These notes report only estimates from a machine-learned model of what the named methods would give, not calculations or measurements. Some random noise has been added.

[ML-predicted HSE06] The binding energy for the nearest-neighbour configuration of a single B interstitial and one Al atom in place of a host Ge atom in germanium (remark: all defects neutral) is about 1.0 eV.
Based on ML-predicted HSE06, the association energy (energy released on pairing, with all species neutral) for the nearest-neighbour configuration of an interstitial Hf atom and an extra Pt atom between lattice sites in SiGe (F-43m) is estimated at 1.5 eV.
For Y on a host lattice site as a nearest neighbour of the C-on-Si substitution in silicon (remark: all defects neutral), we find the ML-predicted HSE06 defect-defect binding energy to be 1.8 eV.
If ML-predicted HSE06 is used for Li at an interstitial site with Hf on the Ge sublattice as its nearest neighbour in Ge (Fd-3m), the resulting pair binding strength (energy by which the neutral pair lies below its separate neutral constituents) is 0.86 eV.
Our ML-predicted HSE06 estimate of the defect-defect binding energy for a defect pair in SiGe, ordered as zinc blende (the real alloy is random) with Bi at a site normally held by Si next to Sr on the Ge sublattice (remark: all defects neutral) is 2.11 eV.
Using ML-predicted HSE06, we find that the incremental binding energy (separate cluster and interstitial minus the combined complex, all neutral) for the F_i defect attached to the dopant-decorated vacancy TeV in Si (Fd-3m) is 3.0 eV.
For Nb at a site normally held by Ge immediately neighbouring Nb at a site normally held by Si in SiGe (F-43m), ML-predicted HSE06 gives the pair dissociation energy (energy needed to split the neutral pair into isolated neutral defects) as 0.9 eV.
Method: ML-predicted HSE06; property: total neutral-cluster binding energy; structure: a monovacancy with two Te and one Al substituted in its first shell in germanium; value: about 5.12 eV.
The entry for the nearest-neighbour pair of a single Mg atom replacing Si and a substitutional Be atom in Si records the ML-predicted HSE06 binding energy (cost of moving the two defects far apart, all species neutral) as 1.81 eV.
The cumulative binding energy that ML-predicted HSE06 assigns to the vacancy-dopant cluster ZnPV in germanium (remark: all defects neutral) is about 2.4 eV.
Density functional theory with ML-predicted HSE06 puts the pair stabilization energy (energy saved by combining two neutral defects into a neutral complex) for the nearest-neighbour pair of Fe at a site normally held by Ge and the F_Ge substitutional defect in germanium at about 1.8 eV.
The binding energy (cost of moving the two defects far apart, all species neutral) obtained with ML-predicted HSE06 for the Au_Si substitutional defect paired with Cu occupying one Si site at nearest-neighbour distance in SiGe, ordered as zinc blende (the real alloy is random) is 0.8 eV.
The pair dissociation energy (energy needed to split the neutral pair into isolated neutral defects) that ML-predicted HSE06 assigns to a pair of adjacent defects in Si (Fd-3m) comprising the Ti_Si substitutional defect and an extra Ag atom between lattice sites is about 2.3 eV.
